Rough figures, taken from calculations and perturbed at random

When a nearest-neighbor pair of a H atom at an interstitial site and a Sn atom occupying a Ga site in β-Ga2O3 is calculated with approximate HSE06, the +2/0 charge-state transition energy above the VBM is 3.9 eV.
When P replacing a Si atom paired with interstitial O in α-quartz SiO2 (space group P3221) is calculated with approximate HSE06, the position of the 0/-1 level above the VBM is 3.3 eV.
We ran approximate HSE06 on the N_O-N_O complex in anatase TiO2 (remark: a level of N_O–N_O may be missing) and found that its +4/+2 level, VBM-referenced is 2.32 eV.
When Ga vacancy in wurtzite GaN (space group P63mc) is calculated with approximate HSE06, the 0/-1 level, VBM-referenced is 1.15 eV.
We ran approximate HSE06 on one Ba atom in place of a host Hf atom adjacent to substitutional Ca on the Hf site in m-HfO2 (remark: the host may rearrange around Ba_Hf–Ca_Hf(+1); a lower state of Ba_Hf–Ca_Hf(+1) may be missing; the host may rearrange around Ba_Hf–Ca_Hf(0)) and found that its transition level above valence band (+1/0) is 0.92 eV.
When the 1NN complex of the P_C substitutional defect with Sc occupying one Si site in 4H-SiC (space group P63mc) is calculated with approximate HSE06, the ε(+1/0) above the valence band maximum is 0.11 eV.
When an Al_Sn substitution in rutile SnO2 (space group P42/mnm) is calculated with approximate HSE06, the ε(0/-1) referenced to the valence band edge is 0.55 eV.
We ran approximate HSE06 on the nearest-neighbour configuration of the Mg_Si substitutional defect and substitutional Ge on the Si site in β-Si3N4 (remark: Ge_Si–Mg_Si(-2) is lower with its parts further apart) and found that its transition level above valence band (-1/-2) is 1.77 eV.
When O substituting for As immediately neighbouring a single Al vacancy in cubic AlAs is calculated with approximate HSE06, the (+1/0) level measured from the valence band maximum is 0.42 eV.